A fitted model's guesses (not calculations)

We ran ML-r2SCAN on FRbTeZn (P2₁2₁2₁) and found that its electron effective mass is 0.28 mₑ.
We ran ML-r2SCAN on KLaO₄Si (Pnma) and found that its electron effective mass is 1.27 mₑ.
We ran ML-r2SCAN+rVV10, without spin-orbit coupling, over all directions on ordered ZnTe₀.₅Se₀.₅ (P4̄m2) and found that its electron effective mass is 0.132 mₑ.
When Li₂SO₄·H₂O (P2₁) is calculated with ML-r2SCAN, the electron effective mass is 0.60 mₑ.
When Li8NbZn2SbO11 (C2/m) is calculated with ML-r2SCAN, the electron effective mass is 1.22 mₑ.
When C₁₁H₁₁AuN₂O₃Se (P1̄) is calculated with ML-r2SCAN+rVV10, the electron effective mass is 4.0 mₑ.
We ran ML-r2SCAN+rVV10 on AlK₃Sc₂Te₆ (C2/m) and found that its electron effective mass is 0.70 mₑ.
We ran ML-r2SCAN+rVV10 on K3HBrCl (P21/m) and found that its electron effective mass is 0.76 mₑ.
We ran ML-r2SCAN on Ca₂GaN₄Nb (I4̄) and found that its electron effective mass is 1.18 mₑ.
When CuN₂P (P4₂/mnm) is calculated with ML-r2SCAN, the electron effective mass is 0.63 mₑ.
We ran ML-r2SCAN on Li4H2O (Pbam) and found that its electron effective mass is 0.70 mₑ.
When Sr4TaNbP3N3 (Cmce) is calculated with ML-r2SCAN, the electron effective mass is 0.65 mₑ.
When Br₂F₂RbTl (Cmcm) is calculated with ML-r2SCAN+rVV10, the electron effective mass is 0.53 mₑ.
When Hg3ZrTe2Cl6 (P21/c) is calculated with ML-r2SCAN+rVV10, the electron effective mass is 1.09 mₑ.
When I₄N₄O₂Zr₅ (Pmm2) is calculated with ML-r2SCAN+rVV10, the electron effective mass is 0.83 mₑ.
When Pa₂Pb₃Se₈ (C2/m) is calculated with ML-r2SCAN, the electron effective mass is 8.2 mₑ.
We ran ML-r2SCAN+rVV10 on Cl₆FrNa₂Sc (R3) and found that its electron effective mass is 22.2 mₑ.
We ran ML-r2SCAN on O₅SeZr₂ (C2/c) and found that its electron effective mass is 1.39 mₑ.
We ran ML-r2SCAN+rVV10 on As₂F₄Hg₄Mg (Fddd) and found that its electron effective mass is 0.29 mₑ.
We ran ML-r2SCAN+rVV10 on Cl₄H₄N₄S₄Sb₁₈ (P1̄) and found that its electron effective mass is 0.47 mₑ.
When AgDySe₂ (I4₁md) is calculated with ML-r2SCAN+rVV10, the electron effective mass is 0.254 mₑ.
When MgSe₃V₂ (P6₃/mmc) is calculated with ML-r2SCAN, the electron effective mass is 1.78 mₑ.
We ran ML-r2SCAN+rVV10 on CeYH2Cl4 (P-6m2) and found that its electron effective mass is 34 mₑ.
We ran ML-r2SCAN on CrCs₆N₄ (P4₂/nmc) and found that its electron effective mass is 1.25 mₑ.